InAs/GaAs0.5625P0.4375 on InAs(001)
functional: ML-HSE06+SOC
remark: this method failed a lab check
valence band offset E_v(InAs) − E_v(GaAs0.5625P0.4375): -0.24 eV

interface of InGaAs (In content 68.75%) with In0.75Al0.1875Ga0.0625As, pseudomorphic on InP(001)
functional: ML-HSE06+SOC
remark: this method failed a lab check
valence band offset E_v(In0.6875Ga0.3125As) − E_v(In0.75Al0.1875Ga0.0625As): 0.08 eV

interface of InGaAs (In content 62.5%) with InAlP (In content 50%), pseudomorphic on GaP0.375Sb0.625(110)
functional: ML-HSE06+SOC
remark: this method failed a lab check
valence band offset E_v(In0.625Ga0.375As) − E_v(In0.5Al0.5P): 0.67 eV

interface of In0.75Al0.25As0.25P0.75 with ZnSSe (Se content 87.5%), pseudomorphic on In0.5Al0.5As(001)
functional: ML-HSE06+SOC
remark: this method failed a lab check
valence band offset E_v(In0.75Al0.25As0.25P0.75) − E_v(ZnS0.125Se0.875): 0.31 eV

interface of AlGaAs (Al content 25%) with AlPSb (Sb content 12.5%), pseudomorphic on In0.125Al0.875P(110)
functional: ML-HSE06+SOC
remark: this method failed a lab check
valence band offset E_v(Al0.25Ga0.75As) − E_v(AlP0.875Sb0.125): 0.60 eV

interface of In0.4375Ga0.5625As0.9375Sb0.0625 with AlAsSb (Sb content 87.5%), pseudomorphic on In0.25Ga0.75Sb(001)
functional: ML-HSE06+SOC
remark: this method failed a lab check
valence band offset E_v(In0.4375Ga0.5625As0.9375Sb0.0625) − E_v(AlAs0.125Sb0.875): 0.18 eV

interface of In0.375Ga0.625As0.4375P0.5625 with In0.375Al0.375Ga0.25P, pseudomorphic on InAs(110)
functional: ML-HSE06+SOC
remark: this method failed a lab check
valence band offset E_v(In0.375Ga0.625As0.4375P0.5625) − E_v(In0.375Al0.375Ga0.25P): 0.28 eV

In0.5625Al0.25Ga0.1875As/In0.625Ga0.375As on GaAs(110)
functional: ML-HSE06+SOC
remark: this method failed a lab check
valence band offset E_v(In0.5625Al0.25Ga0.1875As) − E_v(In0.625Ga0.375As): -0.17 eV